## V2GaO4 (vanadium gallium oxide) in Fd-3m, no. 227
ML-r2SCAN results
bulk modulus B: 207 GPa

## ZrIr3 on an α-Ga2O3(0001) substrate
ML-r2SCAN with HSE06 band edges results
remark: this method failed a lab check
n-SBH: 0.60 eV

## RbTi2(PO4)3 in P2_13, no. 198
ML-r2SCAN results
shear modulus G: 58 GPa

## bilayer SnSeS
ML-r2SCAN+rVV10 results
remark: this method failed a lab check
separation work: 0.250 J/m2

## BiZn7O3F13 in P-1, no. 2
ML-r2SCAN+rVV10 results
formation enthalpy: -2.28 eV/atom

## Sc3Tl–a-Al2O3 interface
ML-r2SCAN results
remark: a learned potential made the glass
unrelaxed W_sep: 3.24 J/m2

## amorphous As51Se37S12
ML-r2SCAN+D3 results
remark: a learned potential made the glass
formation energy: 0.00 eV/atom

## amorphous Si0.93B0.07O0.469N0.997
ML-r2SCAN results
remark: a learned potential made the glass
static relative permittivity: 6.95

## Al(Ta) alloy at 550 K
ML-r2SCAN results
segregation free energy at grain boundaries (ΔF_seg): -0.32 eV

## hexagonal TaSi2(10-10) contact on tetragonal ZnF2(100), lattice match 2
ML-r2SCAN+rVV10 with HSE06 band edges results
remark: this method failed a lab check
n-SBH: 0.99 eV

## In2Ti2O5Se2 in I4/mmm, no. 139
ML-r2SCAN results
CBM effective mass: 0.75 m_e

## bilayer FeOI
ML-r2SCAN+rVV10 results
remark: this method failed a lab check
separation work: 0.258 J/m2

## GaAs0.0625Sb0.9375/InAs0.5P0.5 on InP(110)
ML-HSE06 + spin-orbit coupling results
remark: this method failed a lab check
conduction band step from GaAs0.0625Sb0.9375 to InAs0.5P0.5: -0.56 eV

## FeInF3 (iron indium fluoride) in I4/mcm, no. 140
ML-r2SCAN+U results
remark: without LO-TO splitting
highest optical phonon frequency at Γ: 421 cm^-1

## La3IrSi3 (lanthanum iridium silicide) in Pm, no. 6, Ir–La antisite pair, charge: 0
ML-r2SCAN results
defect formation energy E_form of a closely spaced antisite pair: 4.10 eV

## orthorhombic Co2Si(001)/hexagonal CdSe(0001)A junction
ML-r2SCAN+rVV10 results
remark: this method failed a lab check
interface separation energy: 1.51 J/m2

## Cs3LaBi2O6 (cesium lanthanum bismuth oxide) in P-3m1, no. 164
ML-r2SCAN results
predicted band-gap energy: 3.36 eV

## crystalline AuMn–a-ZrO2 interface
ML-r2SCAN results
remark: a learned potential made the glass
unrelaxed W_sep: 1.15 J/m2

## Pt2LaPd intermetallic in Pmmn, no. 59
ML-r2SCAN results
predicted band-gap energy: 0.00 eV

## HfTi2GaSnS5 in P6_3/mmc, no. 194, Hf–S antisite pair, charge: 0
ML-r2SCAN+rVV10 results
defect formation energy E_form of a closely spaced antisite pair: 5.62 eV

## amorphous Si0.64Sc0.22La0.14O1.56N0.173
ML-r2SCAN results
remark: a learned potential made the glass
formation energy: -2.99 eV/atom

## nickelous fluoride in Pbcn, no. 60
ML-r2SCAN+rVV10 results
remark: without LO-TO splitting
highest optical phonon frequency at Γ: 520 cm^-1

## crystalline Ti3MoC4–a-HfO2 interface
ML-r2SCAN results
remark: a learned potential made the glass; this method failed a lab check
EWF: 4.34 eV

## RbTlSr5Nb8O26 in P2, no. 3
ML-r2SCAN results
predicted band-gap energy: 1.81 eV